Estimated by a model fitted to DFT

Task: estimate the ML-predicted HSE06 result for the Zr_Ga–Sn_Ga pair in wurtzite GaN (space group P63mc).
Answer: E_bind (positive means attraction) for Sn_Ga^{1+} + Zr_Ga^{1+} + e⁻ ⇌ (Sn_Ga-Zr_Ga)^{1+} -0.31 eV

Task: estimate the ML-estimated HSE06 result for the F_i–Sn_Ga pair in monoclinic Ga2O3.
Answer: E_bind (positive means attraction) for Sn_Ga^{1+} + F_i^{1-} ⇌ (Sn_Ga-F_i)^{0} 0.63 eV

Task: estimate the estimated HSE06 result for Ta on In's site next to a vacancy of In in bixbyite In2O3 (space group Ia-3).
Answer: E_bind (positive means attraction) for neutral defects 3.04 eV

Task: estimate the ML-predicted r2SCAN result for diffusion of interstitial Ti in monoclinic HfO2 (space group P21/c) (+1 charge state).
Answer: migration barrier 2.77 eV

Task: estimate the surrogate r2SCAN result for Mo migration by the interstitial mechanism in GeO2 (space group P42/mnm) (rutile, charge +3).
Answer: migration barrier 1.6 eV

Q: What does ML-estimated HSE06 give for Si on In's site next to interstitial Cl in zinc-blende InP (space group F-43m) (remark: shallow levels aren't counted)?
A: The (2+/0) CTL above the VBM is 0.54 eV.

Task: estimate the ML-r2SCAN result for diffusion of interstitial As in rhombohedral AlLaO3 (space group R-3c) (-1 charge state).
Answer: migration barrier 0.92 eV

Q: What does ML-HSE06 give for the Ni_i–v_O pair in baddeleyite (ZrO2)?
A: The E_bind (positive means attraction) for v_O^{2+} + Ni_i^{0} ⇌ (v_O-Ni_i)^{2+} is 0.99 eV.

Task: estimate the estimated r2SCAN result for diffusion of interstitial Ba in orthorhombic YF3 (space group Pnma) (+2 charge state).
Answer: migration barrier 1.67 eV

Task: estimate the ML-HSE06 result for diffusion of O-site S via O vacancies in zircon-type HfSiO4 (space group I41/amd) (+1 charge state).
Answer: migration barrier 3.33 eV

Q: What does estimated HSE06 give for the Li_i–S_Si pair in diamond cubic Si?
A: The E_bind (positive means attraction) for neutral defects is 0.78 eV.

Task: estimate the ML-predicted HSE06 result for Ge on Al's site next to a vacancy of O in theta-Al2O3 (space group C2/m) (remark: shallow levels aren't counted).
Answer: (3-/4-) CTL above the VBM 6.53 eV

Task: estimate the estimated HSE06 result for Ba on C's site next to interstitial C in C (space group Fd-3m) (remark: shallow levels aren't counted).
Answer: acceptor ionization energy (0/1-) 3.06 eV

Q: What does ML-HSE06 give for the v_Zn–La_Zn pair in B4 ZnO?
A: The E_bind (positive means attraction) for La_Zn^{1+} + v_Zn^{0} ⇌ (La_Zn-v_Zn)^{1+} is 0.87 eV.

Task: estimate the ML-HSE06 result for Ge on Zr's site next to La on Zr's site in HfZrO4 (space group Pc) (an ordered alloy) (remark: shallow levels aren't counted).
Answer: (2+/1+) CTL above the VBM 0.42 eV

Q: What does ML-estimated HSE06 give for a defect pair of Zn replacing B and the N interstitial in cubic BAs?
A: The E_bind (positive means attraction) for Zn_B^{1-} + N_i^{1-} ⇌ (Zn_B-N_i)^{2-} is -0.47 eV.

Q: What does surrogate HSE06 give for the Fe_i–F_i pair in ceria (CeO2)?
A: The E_bind (positive means attraction) for neutral defects is 2.52 eV.

Q: What does surrogate HSE06 give for the Zr_Si–Ti_Si pair in beta-Si3N4 (space group P63/m) (remark: shallow levels aren't counted)?
A: The (1-/2-) CTL above the VBM is 4.7 eV.

Task: estimate the ML-estimated HSE06 result for the Na_i–F_O pair in alpha-quartz SiO2 (space group P3221).
Answer: E_bind (positive means attraction) for F_O^{1-} + Na_i^{1-} ⇌ (F_O-Na_i)^{2-} 0.1 eV

Task: estimate the ML-HSE06 result for Ga on Ti's site next to S on O's site in anatase TiO2 (space group I41/amd) (remark: shallow levels aren't counted).
Answer: (7+/5+) CTL above the VBM 1.2 eV

Task: estimate the surrogate HSE06 result for the Si_Ga–Cl_As pair in CuAu-type GaInAs2 (an ordered alloy).
Answer: E_bind (positive means attraction) for Cl_As^{0} + Si_Ga^{1+} ⇌ (Cl_As-Si_Ga)^{1+} 0.26 eV

Task: estimate the ML-estimated HSE06 result for diffusion of interstitial La in ordered zincblende SiGe (space group F-43m) (+3 charge state).
Answer: migration barrier 1.57 eV

Q: What does ML-estimated r2SCAN give for diffusion of interstitial O in zincblende AlAs (space group F-43m) (neutral)?
A: The migration barrier is 2.06 eV.

Q: What does ML-predicted HSE06 give for the Ta_Mo–Mg_Mo pair in 2H-MoS2?
A: The E_bind (positive means attraction) for Mg_Mo^{3-} + Ta_Mo^{1-} ⇌ (Mg_Mo-Ta_Mo)^{4-} is -1.3 eV.